Estimates, from a fitted model

# ML-estimated forbidden gap [electron-volts]; ML-estimated atomic volume [Å³]; ML-estimated hardness [gigapascals]; ML-estimated thermal conductivity [W/mK]; ML-estimated Debye temperature [K]
Zn3MgNa6Ge3Se13 2.38 24.2 1.8 0.78 220
FePSe 0.29 14.65 10 12.6 580
Cd4O3 [I41/amd] 1.41 15.44 3.2 2.82 240
Rb3.76K0.24Hf3S14 2.56 26.2 1.7 1.25 210
GePtSe4 1.12 22.3 1.7 4.60 210
Si4FeN4 2.41 10.40 19 12.5 880
Ca2Pb0.8Mg0.2 0.44 32.6 1.6 0.81 220
Pt2PdMnS6 0.75 18.44 2.9 7.6 250
Ho4Sn3Se12 0.93 25.1 2.4 0.85 210
Mn2Sr3Sc2S2O5 1.91 15.58 5.4 2.50 380
K2Hg3Te4 1.48 34.1 0.67 0.384 120
Bi5LiS5O3 0.94 20.6 1.4 1.20 210
RbBi0.92S0.08O2 2.78 21.0 1.7 0.90 180
CaSr2O4 [Pbam] 3.96 15.36 5.2 2.33 410
Ga3O4F 5.22 10.67 10 9.2 530
Ag2MoSe4 1.35 26.1 1.5 1.17 150
Cs4Cu3Bi8.9Ca0.1Se17 0.48 29.8 1.1 0.411 160
I3N 1.57 36.8 0.69 1.11 100
BaAgLaS2.92Se0.08 [Pnma] 2.57 25.7 2.2 0.89 250
LaMn0.18Fe2.82O5 [Pbam] 0.92 11.94 6.5 3.09 430
PtAl2Se4 1.58 23.3 2.7 2.93 220
Ga2Hg0.95Fe0.05Se4 1.85 25.3 2.1 1.32 200
F5Fe2Rb 4.52 14.52 2.3 1.94 350
Hg3Cu2Ba3GeTe9 0.81 32.1 1.2 0.414 160
B3Ge0.4Si0.6 2.07 10.48 22 25.4 900
Pb3HfHo2Se11 0.82 26.1 1.5 0.58 180
NbTeCl2 1.21 25.3 1.8 1.99 190
Sr3N2 0.99 22.8 3.4 2.41 290
CuN15 [P-1] 3.45 14.57 1.4 2.61 210
Al2GeS 1.80 21.8 4.9 9.7 390
Hf0.9Ge0.1S2 1.95 22.2 3.3 3.56 240
Fe2LiAg3S6 1.15 20.9 1.5 1.51 220